CoH28C20N5O10 (I212121) by ML-r²SCAN, without spin-orbit coupling, over all directions -> electron effective mass 13.0 m_0
ZnSe (P-6), Zn<sub>Se</sub> defect by ML-r²SCAN with HSE06 band edges (remark: further charges may be stable) -> (0/1−) CTL above the VBM 2.10 eV
Ti2Sn4Ge7O26 (Cmcm) by ML-r²SCAN+rVV10 (remark: without LO-TO splitting) -> highest optical phonon frequency at Γ 845 cm⁻¹
amorphous In74Sn20Ga6 oxide by ML-r2SCAN meta-GGA (remark: a learned potential made the glass) -> low-frequency dielectric constant 15.7
In(101)/ZrC(110) (rock salt structure) by ML-r²SCAN+rVV10 (remark: this method failed a lab check) -> ideal work of separation 2.73 J/m^2
Ag<sub>2</sub>SiTe<sub>3</sub> (Cmc2<sub>1</sub>), F<sub>i</sub> defect by an ML model of the study of a defect (r²SCAN, against HSE06's band edges) (remark: further charges may be stable) -> defect formation energy at mid-gap under the most favorable growth conditions 0.79 eV
Sr6O3Cl6 (P212121), (120) surface by ML-r²SCAN+rVV10 -> valence band maximum below the vacuum level 4.96 eV
crystalline OsRh/ZrO<sub>2</sub> interface by ML-r2SCAN meta-GGA (remark: a learned potential made the glass) -> unrelaxed work of adhesion 1.64 J/m^2
titanium tin oxide glass (Sn/(Ti+Sn) = 0.15) by ML-r²SCAN+rVV10 (remark: a learned potential made the glass) -> formation energy -3.09 eV per atom
PtP2O6 (Pmna), (101) surface, from the bulk band edges by ML-HSE06 hybrid DFT -> valence band maximum below the vacuum level 8.77 eV
monolayer ZrSe2 on Tl(0001) by ML-r²SCAN+rVV10 -> rigid work of separation 0.62 J/m^2
YAuCu<sub>4</sub> (F-43m) by ML-r2SCAN meta-GGA -> estimated energy band gap 0.00 eV
RbNa<sub>5</sub>Al<sub>3</sub>CrH<sub>18</sub> (Pnnm) by ML-r2SCAN meta-GGA -> effective mass of holes 9.4 m_0
LiPtGe (F-43m), (210) surface by ML-DFT (PBEsol) -> work function Φ 3.93 eV
Ra<sub>2</sub>PuGe<sub>2</sub>Bi<sub>2</sub>S<sub>13</sub> (Pnnm) by ML-r²SCAN+rVV10 -> G 18.5 GPa
Si<sub>0.58</sub>La<sub>0.33</sub>Al<sub>0.09</sub>O<sub>x</sub> glass by ML-r2SCAN meta-GGA (remark: a learned potential made the glass) -> estimated E<sub>g</sub> including tail states 4.52 eV
Ga<sub>0.73</sub>Hf<sub>0.27</sub>O<sub>x</sub> glass by ML-r²SCAN+rVV10 (remark: a learned potential made the glass) -> Young's modulus E 122 GPa
amorphous Al53As33Mg14 oxide by ML-r2SCAN meta-GGA (remark: a learned potential made the glass) -> estimated E<sub>g</sub> including tail states 3.65 eV
Y<sub>3</sub>Ba/HfO<sub>2</sub> interface by ML-r2SCAN meta-GGA (remark: a learned potential made the glass) -> unrelaxed work of adhesion 3.15 J/m^2
Al<sub>3</sub>Au/ZrO<sub>2</sub> interface by ML-r2SCAN meta-GGA (remark: a learned potential made the glass; this method failed a lab check) -> WF_eff 3.62 eV
KBaPO<sub>4</sub> (Pnma) by ML-r2SCAN meta-GGA -> electron effective mass 0.50 m_0
MnTeSe4 (P2/m) by ML-r²SCAN+rVV10 -> estimated energy band gap 0.00 eV
ZrNb<sub>2</sub>TiHf<sub>4</sub> (R3m), (21-31) surface by ML-r2SCAN meta-GGA -> surface energy σ 1.96 J/m^2
Hf<sub>6</sub>W<sub>7</sub>Au<sub>16</sub> (Fm-3m), (311) surface by ML-r2SCAN meta-GGA -> surface energy σ 1.75 J/m^2